Approximate values: calculated results with some random noise added.

Applied to cadmium-vacancy-assisted migration of cadmium-site silicon in cubic CdTe (#216, zinc-blende, neutral), approximate r2SCAN meta-GGA gives the top of the highest hop in which the guest moves as 1.56 eV.
This section concerns a bilayer with GaSe on top of BiITe (remark: this method failed a lab check: barrier for holes), whose hole barrier from the lower sheet into the upper in approximate r²SCAN+rVV10 with HSE06 band edges is about 0.3 eV.
Note that the approximate r2SCAN meta-GGA top of the highest hop in which the guest moves for yttrium-vacancy-assisted migration of yttrium-site hafnium in cubic O3Y2 (#206, bixbyite, -2 charge state) is 3.72 eV.
The value we adopt for the approximate HSE06 hybrid DFT binding energy (positive if they attract) (Fermi level at the conduction band's bottom) of a selenium substitutional on sulfur paired with a fluorine substitutional on sulfur in 2H-MoS2 (remark: F_S–Se_S(-1) has its parts in two layers) is -0.15 eV.
The shift of the electron barrier obtained with approximate HSE06+SOC for Si0.5Ge0.5 contacted by an amorphous Ti0.62(Si,Ge)0.38 film containing arsenic on germanium site 4 (adjacent to 4 Ti, 1 Ge and 2 Si, sample 1) is about -0.03 eV.
The migration barrier (in all three dimensions) for Mg(i) diffusion in rhombohedral Al2O3 (#167, corundum, +2 charge state), according to approximate r2SCAN meta-GGA, is about 2.58 eV.
Question: For a phosphorus substitutional on nitrogen paired with a phosphorus substitutional on nitrogen in wurtzite GaN (#186), what is the binding energy (positive if they attract) (between neutral defects) in approximate HSE06 hybrid DFT? Answer: about 0.3 eV.
The energy relative to the main interface site (in place of Ga, in the interior of GaN) for substitutional Sn on the Al or Ga site at the AlN/GaN(0001) heterointerface (2.85×10¹⁴ per cm²), according to approximate r2SCAN meta-GGA, is -0.09 eV.
For the segregation energy from the bulk of the Sn dopant occupying Si site 2 in plane 1 of an amorphous Ti0.50Si0.50 contact to Si (2 Ti and 2 Si nearest neighbors, sample 10), approximate r²SCAN (Ansatz, on VASP's structure, k points: 4) yields -0.43 eV.
If you need the transition level below conduction band (0/-2) for a hydrogen interstitial defect paired with an yttrium substitutional on zirconium in zircon-type O4SiZr, approximate HSE06 hybrid DFT gives 1.52 eV.
Density functional theory with approximate HSE06 hybrid DFT puts the binding energy (positive if they attract) (Ca_Ga(0) + Mg_Ga(0) → Ca_Ga–Mg_Ga(0)) for a magnesium substitutional on gallium paired with a calcium substitutional on gallium in wurtzite GaN (#186) at 0.38 eV.
The predicted hole barrier from the lower sheet into the upper for a bilayer with BiOCl on top of Mg(OH)2 (remark: unreliable, as it has next to no gap; this method failed a lab check: barrier for holes), using approximate r²SCAN+rVV10 with HSE06 band edges, is 2.1 eV.
What does approximate r²SCAN+rVV10 with HSE06 band edges give for the electron barrier from the lower sheet into the upper of a bilayer with LaOI on top of In2Se3-tet? 1.01 eV.
